At the ML-r2SCAN+U level, MgFe(SO4)2 [P-1] (at 300 K) shows an isotopically pure lattice thermal conductivity of 3.2 W/(m K).
According to ML-r2SCAN meta-GGA, Ag₂BInSe₄ [I4̄, tetragonal] (temperature: 300) has a mean lattice thermal conductivity with one isotope of each element at 300 K by the Boltzmann equation in r2SCAN of 0.52 W/(m K).
According to ML-r2SCAN+rVV10, GaGeLiSe₄ [I4̄, tetragonal] has a mean lattice thermal conductivity with one isotope of each element at 300 K by the Boltzmann equation in r2SCAN of 5.1 W/(m K).
According to ML-r2SCAN meta-GGA, Ge₈Lu₆O₃₁Si₃ [Fmm2, orthorhombic] (T = 300 K) has an isotopically pure lattice thermal conductivity of 3.6 W/(m K).
At the ML-r2SCAN meta-GGA level, Ag₂CdSeSiSn₃ [Cm, monoclinic] shows a mean lattice thermal conductivity with one isotope of each element at 300 K by the Boltzmann equation in r2SCAN of 0.81 W/(m K).
At the ML-r2SCAN+rVV10 level, La₃Mn₂Se₈Y [C2, monoclinic] (T = 300 K) shows an isotopically pure lattice thermal conductivity of 0.85 W/(m K).
According to ML-r2SCAN meta-GGA, FeO₆SbSn [P4₂nm, tetragonal] (T = 300 K) has an isotopically pure lattice thermal conductivity of 24.3 W/(m K).
At the ML-r2SCAN meta-GGA level, Cs₂O₃Pb [Cmc2₁, orthorhombic] shows a mean lattice thermal conductivity with one isotope of each element at 300 K by the Boltzmann equation in r2SCAN of 0.94 W/(m K).